Neural-network predictions for possibly hypothetical materials

Task: estimate the ML-r²SCAN result for monoclinic HfTa5Nb15Sn3Mo12 in P2/m, #10.
Answer: elastic tensor component C66 59.3 GPa

Task: estimate the ML-r²SCAN result for triclinic BaSrCaZnSe2O2 in P-1, #2.
Answer: elastic tensor component C66 31.1 GPa

Q: What does ML-r²SCAN give for monoclinic La2Zn2Sn3 in C2/m, #12?
A: The elastic tensor component C66 is 40.7 GPa.

Q: What does ML-r²SCAN give for tetragonal YMn2Al2 in I4/mmm, #139?
A: The elastic tensor component C66 is 62.1 GPa.